Surrogate-model predictions

formula; functional; remark; work of separation W_sep [J m-2]
Pt₂Ge (112̄1) grown on Ho₂O₂Se (011̄1); surrogate r²SCAN+rVV10; this method failed a lab check: work of separation; 1.29